# Estimates from a network trained on simulations for possibly hypothetical materials (not first-principles results)

ML-HSE06 + spin-orbit coupling gives InAs0.9375P0.0625/In0.625Al0.3125Ga0.0625As0.5P0.5 on InP(001) (remark: this method failed a lab check) a barrier height for holes going from InAs₀.₉₃₇₅P₀.₀₆₂₅ to In₀.₆₂₅Al₀.₃₁₂₅Ga₀.₀₆₂₅As₀.₅P₀.₅ of 0.44 eV.
ML-HSE06 + spin-orbit coupling gives the In₀.₃₁₂₅Ga₀.₆₈₇₅As₀.₃₇₅Sb₀.₆₂₅/GaSb interface grown on InAs(001) (remark: this method failed a lab check) a barrier height for holes going from In₀.₃₁₂₅Ga₀.₆₈₇₅As₀.₃₇₅Sb₀.₆₂₅ to GaSb of -0.14 eV.
ML-HSE06 + spin-orbit coupling gives In0.75Ga0.25P/Si0.125Ge0.875 on GaAs(110) (remark: this method failed a lab check) a barrier height for holes going from In₀.₇₅Ga₀.₂₅P to Si₀.₁₂₅Ge₀.₈₇₅ of -0.80 eV.
ML-HSE06 + spin-orbit coupling gives the GaSb₀.₉₃₇₅As₀.₀₆₂₅/Al₀.₀₆₂₅In₀.₉₃₇₅As interface grown on InP(001) (remark: this method failed a lab check) a barrier height for holes going from GaAs₀.₀₆₂₅Sb₀.₉₃₇₅ to In₀.₉₃₇₅Al₀.₀₆₂₅As of 0.71 eV.
ML-HSE06 + spin-orbit coupling predicts that the InAs/In₀.₃₁₂₅Al₀.₆₈₇₅As₀.₂₅Sb₀.₇₅ interface grown on AlAs₀.₄₃₇₅Sb₀.₅₆₂₅(001) (remark: this method failed a lab check) has a barrier height for holes going from InAs to In₀.₃₁₂₅Al₀.₆₈₇₅As₀.₂₅Sb₀.₇₅ of -0.35 eV.
ML-HSE06 + spin-orbit coupling predicts that Si0.6875Ge0.3125/Si0.15625Ge0.75Sn0.09375 on Ge(110) (remark: this method failed a lab check) has a barrier height for holes going from Si₀.₆₈₇₅Ge₀.₃₁₂₅ to Si₀.₁₅₆₂₅Ge₀.₇₅Sn₀.₀₉₃₇₅ of -0.46 eV.
ML-HSE06 + spin-orbit coupling gives the Al₀.₁₈₇₅In₀.₈₁₂₅As/In₀.₈₁₂₅Al₀.₁₈₇₅As₀.₉₃₇₅Sb₀.₀₆₂₅ interface grown on InP(001) (remark: this method failed a lab check) a barrier height for holes going from In₀.₈₁₂₅Al₀.₁₈₇₅As to In₀.₈₁₂₅Al₀.₁₈₇₅As₀.₉₃₇₅Sb₀.₀₆₂₅ of -0.11 eV.
ML-HSE06 + spin-orbit coupling predicts that the Ga₀.₁₂₅In₀.₈₇₅As/Al₀.₅Ga₀.₅As₀.₃₇₅Sb₀.₆₂₅ interface grown on InP(001) (remark: this method failed a lab check) has a barrier height for holes going from In₀.₈₇₅Ga₀.₁₂₅As to Al₀.₅Ga₀.₅As₀.₃₇₅Sb₀.₆₂₅ of -0.21 eV.